Surrogate-model predictions:

formula & method & remark & n-type barrier height [eV] \\
\hline
IrSi/H-terminated diamond(110) & ML-r²SCAN with HSE06 band edges & this method failed a lab check & 4.9 \\